# Values estimated by a neural network

We ran ML-r²SCAN on OsThH₆ (R3̄m) and found that its electronic part of the relative permittivity at the r²SCAN level is 7.77. When PtRb₂TeO₅ (P2₁/m) is calculated with ML-r²SCAN, the electronic part of the relative permittivity at the r²SCAN level is 3.64. When Fe₄HoBaO₇ (P1) is calculated with ML-r²SCAN+U and HSE06, the ε_∞ is 4.44. When La2Mn2O7 (Fd-3m) is calculated with ML-PBEsol+U, the ε_∞ is 8.6. When AuMnSrF₇ (P2₁/c) is calculated with ML-r²SCAN+U and HSE06, the ε_∞ is 2.59. We ran ML-r²SCAN and r²SCAN+rVV10 on KRbSnAs₂Pb₂ (Fmm2) and found that its ε_∞ is 11.2. We ran ML-HSE06 on Cu₅CsSe₃ (Pmma) and found that its ε_∞ is 7.54. When In₂Al₃MgGeAs₇ (I4̄m2) is calculated with ML-r²SCANh, the ε_∞ is 9.3. When Al₃Ga₂₈LaO₄₈ (P1) is calculated with ML-HSE06, the ε_∞ is 3.63. We ran ML-r²SCAN on Bi₂Rh₂NbY (Pmn2₁) and found that its ε_∞ is 19.3. When Tl15ReAt3NCl16 (P-1) is calculated with ML-r²SCAN, the electronic part of the relative permittivity at the r²SCAN level is 5.21. We ran ML-HSE06 on RaNaSb (P6̄2m) and found that its ε_∞ is 8.2. We ran ML-r²SCANh on TiCdO₂F₂ (Pc) and found that its ε_∞ is 3.92. When Mg3BeIn2H4O9 (P63/mmc) is calculated with ML-HSE06, the ε_∞ is 2.95. When NdOBr (P4/nmm) is calculated with ML-HSE06, the ε_∞ is 4.06. When PdBeSe₂ (P4̄m2) is calculated with ML-HSE06, the ε_∞ is 8.3.